CuHgCdSe₃ in I4mm, (100) surface
functional: ML-r2SCAN+rVV10
surface energy σ: 0.43 J/m²

DyVB₄ in Pbam, neutral vacancy on the boron sublattice (v_B), boron chemical potential at its upper limit
functional: ML-DFT-r2SCAN
E_form: 3.09 eV

Sc₆RhBi₂ in P6̄2m
functional: ML-DFT-r2SCAN
predicted band gap: 0.00 eV

β-Al1.25In0.5Ga0.25O3/β-Al1.5In0.25Ga0.25O3 on β-Ga2O3(010)
functional: an ML model of a dielectric-dependent hybrid with spin–orbit coupling
remark: this method failed a lab check
valence band offset (β-Al₁.₂₅In₀.₅Ga₀.₂₅O₃ relative to β-Al₁.₅In₀.₂₅Ga₀.₂₅O₃): 0.04 eV

Rh3Pb in Fm-3m
functional: ML-DFT-r2SCAN
formation enthalpy: 0.07 eV per atom

LaSn₃(110) (Pm3̄m) on CeO₂(110) (Fm3̄m)
functional: ML-r2SCAN+rVV10
remark: this method failed a lab check
work of separation: 1.72 J/m²

Ga(010) on MgWO4(010) (wolframite structure)
functional: ML-r2SCAN+rVV10
remark: this method failed a lab check
work of separation: 0.47 J/m²

In₀.₅Ga₀.₅P/In₀.₁₂₅Al₀.₈₇₅P₀.₅₆₂₅Sb₀.₄₃₇₅, pseudomorphic on GaP(001)
functional: ML-HSE06 with spin–orbit coupling
remark: this method failed a lab check
valence band offset (In₀.₅Ga₀.₅P relative to In₀.₁₂₅Al₀.₈₇₅P₀.₅₆₂₅Sb₀.₄₃₇₅): -0.65 eV

In2SbSe2Br in P41212
functional: ML-DFT-r2SCAN
high-frequency dielectric constant ε∞ (r2SCAN): 9.8

Ta₂V₃Si₃ in I4cm
functional: ML-DFT-r2SCAN
direction-averaged coefficient of linear thermal expansion (CLTE) at room temperature: 6.5 10⁻⁶/K

NiB(010) (Cmcm) on Hg₃S₂Cl₂(100) (I2₁3)
functional: ML-r2SCAN+rVV10
remark: this method failed a lab check
work of separation: 1.03 J/m²

TeTl₂Se₂S₂ in P2₁
functional: ML-r2SCAN+rVV10
effective mass of electrons: 0.46 m₀

Sc6GeSe2S3 in C2/m
functional: ML-r2SCAN+rVV10
G-modulus: 61 GPa

amorphous Al19Sb19As11Te51
functional: ML-r2SCAN+rVV10
remark: a learned potential made the glass
Young's modulus: 25.5 GPa

Se₂Mg₄Zn in R3̄m
functional: ML-DFT-r2SCAN
plasma frequency: 3.66 eV

CuPoS in C2/m
functional: ML-DFT-HSE06
predicted band gap: 0.00 eV